Surrogate-model predictions

ZnSe [F-43m], Br migration by the interstitial mechanism, zinc-blende, charge -1
functional: estimated r2SCAN
migration barrier: 0.78 eV

SiC [F-43m, cubic], As interstitial migration, 3C, +3 charge state
functional: ML-r2SCAN
migration barrier: 3.45 eV

YOF [R-3m], Sr migration by the vacancy mechanism, rhombohedral, on Y's site, paired with a vacancy of Y, charge -4
functional: surrogate r2SCAN
migration barrier: 2.95 eV

GaP [F-43m, cubic], W interstitial migration, zinc-blende, +2 charge state
functional: ML-estimated r2SCAN
migration barrier: 1.46 eV

Y2O3 [Ia-3], Ti migration by the interstitial mechanism, bixbyite, charge 0
functional: surrogate r2SCAN
migration barrier: 1.52 eV

BAs [F-43m, cubic], Mn interstitial migration, zinc-blende, +2 charge state
functional: surrogate HSE06
migration barrier: 1.84 eV

Si<sub>2</sub>N<sub>2</sub>O [Cmc2<sub>1</sub>, orthorhombic], Ga interstitial migration, orthorhombic, neutral
functional: ML-HSE06
migration barrier: 0.65 eV

ZrO<sub>2</sub> [P2<sub>1</sub>/c, monoclinic], O-vacancy-assisted migration of O-site As, monoclinic, +1 charge state
functional: ML-r2SCAN
migration barrier: 2.66 eV

Si<sub>3</sub>N<sub>4</sub> [P6<sub>3</sub>/m, hexagonal], Re interstitial migration, β-phase, +1 charge state
functional: ML-estimated r2SCAN
migration barrier: 0.83 eV

GaSb [F-43m, cubic], Be interstitial migration, zinc-blende, +2 charge state
functional: surrogate HSE06
migration barrier: 0.5 eV

C [Fd-3m, cubic], C-vacancy-assisted migration of C-site Sb, diamond-cubic, +1 charge state
functional: ML-r2SCAN
migration barrier: 10.93 eV

LiTaO3 [R3c], Zr migration by the interstitial mechanism, rhombohedral, charge +4
functional: surrogate r2SCAN
migration barrier: 3.32 eV

Si [Fd-3m, cubic], B interstitial migration, diamond-cubic, +3 charge state
functional: estimated HSE06
migration barrier: 0.56 eV

YF<sub>3</sub> [Pnma, orthorhombic], F-vacancy-assisted migration of F-site Se, orthorhombic, neutral
functional: ML-r2SCAN
migration barrier: 1.47 eV

MgO [Fm-3m, cubic], Mg-vacancy-assisted migration of Mg-site La, rock-salt, -1 charge state
functional: ML-predicted r2SCAN
migration barrier: 2.92 eV

ZrSiO<sub>4</sub> [I4<sub>1</sub>/amd, tetragonal], O-vacancy-assisted migration of O-site As, zircon-type, -1 charge state
functional: ML-estimated r2SCAN
migration barrier: 3.95 eV

AlN [P63mc], As migration by the interstitial mechanism, wurtzite, charge +1
functional: ML-predicted r2SCAN
migration barrier: 1.17 eV

InP [F-43m, cubic], O interstitial migration, zinc-blende, -2 charge state
functional: ML-estimated r2SCAN
migration barrier: 1.92 eV

In<sub>2</sub>O<sub>3</sub> [Ia-3, cubic], N interstitial migration, bixbyite, +1 charge state
functional: surrogate HSE06
migration barrier: 1.9 eV

HfSiO<sub>4</sub> [I4<sub>1</sub>/amd, tetragonal], O-vacancy-assisted migration of O-site S, zircon-type, +1 charge state
functional: surrogate r2SCAN
migration barrier: 3.41 eV

TiC [Fm-3m, cubic], Ti-vacancy-assisted migration of Ti-site W, rock-salt
functional: ML-r2SCAN
migration barrier: 4.91 eV

ZnTe [F-43m], Se migration by the vacancy mechanism, zinc-blende, on Te's site, paired with a vacancy of Te, charge 0
functional: surrogate HSE06
migration barrier: 2.1 eV

Sc2O3 [Ia-3], N migration by the interstitial mechanism, bixbyite, charge +1
functional: ML-predicted r2SCAN
migration barrier: 1.73 eV

Al<sub>2</sub>O<sub>3</sub> [R-3c, rhombohedral], Ru interstitial migration, corundum, +4 charge state
functional: ML-HSE06
migration barrier: 4.76 eV